crystal; symmetry; case; method; remark; result
Cs2KScSb2; Ibam, orthorhombic; -; ML-r2SCAN+rVV10; -; mean electron mass 1.5 electron masses
LiGdSi2N4; Pca21, orthorhombic; neutral point defect Vac(N), at the N-rich extreme; ML-r²SCAN; -; defect formation energy 4.6 eV
amorphous As0.39Te0.19S0.42; -; -; ML-r2SCAN with HSE06's shift; "a learned potential made the glass; this method failed a lab check"; estimated Tauc gap 1.3 eV
zinc telluride (001) covered by Hf3Rh5; -; -; ML-r²SCAN; -; interface energy 1.0 J/m²
Cu(GaO3)2·6H2O; P-1; -; ML-r2SCAN+rVV10; -; shear modulus 25 GPa
BaAu2Cu2(321) slab; P2, monoclinic; -; ML-r²SCAN; -; work function 3.3 eV
MgCu6Ni5; C2/c, monoclinic; -; ML-r²SCAN; -; shear modulus 65 GPa
KPbInCl6; C2, monoclinic; -; ML-r2SCAN+U+rVV10; -; hole mass 7 m_e
TaO2Br; Cmcm, orthorhombic; -; ML-HSE; -; estimated band gap 2.8 eV
sodium antimonate/lanthanum gallate interface grown on GdScO3(001); -; -; an ML model of a dielectric-dependent hybrid + spin-orbit coupling; this method failed a lab check; hole barrier from the first layer into the second -0.6 eV
amorphous Sb21Ge25Se34Te20; -; -; ML-r2SCAN with HSE06's shift; "a learned potential made the glass; this method failed a lab check"; estimated Tauc gap 0.8 eV
HfAs2NiIr2Al3; Amm2; -; ML-r²SCAN; -; bulk modulus 172 GPa
BaCaZr2O6; P4/mmm; -; ML-r²SCAN; -; hole mass 1.9 m_e
amorphous AlSiOxNy (Al:Si = 60:40, O:N = 48:52); -; -; ML-r2SCAN with HSE06's shift; "a learned potential made the glass; this method failed a lab check"; estimated Tauc gap 4.8 eV
ZnAl10O16; R3m, rhombohedral; point defect Co(Zn); ML-r2SCAN with HSE06 band edges; further charges may be stable; transition level above valence band (0/-1) 5.7 eV
H-phase Ti2AlN (10-10) contact to cubic lithium sulfide (111); -; -; ML-r2SCAN+rVV10 with HSE06 band edges; this method failed a lab check; electron barrier 1.4 eV
ZnZrN; Pm, monoclinic; -; ML-r²SCAN; -; energy of formation -1.2 eV per atom
Mg3ZnTe4; P-43m, cubic; point defect Vac(Te); ML-DD-RSH-CAM; further charges may be stable; transition level above valence band (0/-1) 2.9 eV
amorphous Al0.81Sr0.19O1.405; -; -; ML-r²SCAN; a learned potential made the glass; formation energy -3.2 eV/atom
Sr2YCl; C2/c, monoclinic; -; ML-r²SCAN; without LO-TO splitting; top optical phonon 191 cm⁻¹
NaBa4B10O18ClF2; P21/c, monoclinic; -; ML-r²SCAN; -; shear modulus 36 GPa
NaHoCrHS4; P-1, triclinic; -; ML-r²SCAN; without LO-TO splitting; top optical phonon 1778 cm⁻¹
Ba4Bi7Pd2O10; P-1, triclinic; -; ML-r²SCAN; -; plasma frequency 1.9 eV
NaFeSe2; C2/c, monoclinic; -; ML-r2SCAN+rVV10; without LO-TO splitting; top optical phonon 299 cm⁻¹